Rough figures, taken from calculations and perturbed at random

crystal  case  method  result
rutile GeO2  substitutional F on the O sublattice beside a F atom occupying an O site  approximate HSE06  fixed-charge binding energy for F_O(+1) + F_O(+1) → F_O–F_O(+2) -0.02 eV
β-Ga2O3  single Li atom replacing Ga paired with a vacancy left by a missing O atom at nearest-neighbour distance  approximate HSE06  binding energy (positive if they attract) (Fermi level at the conduction band's bottom) 0.91 eV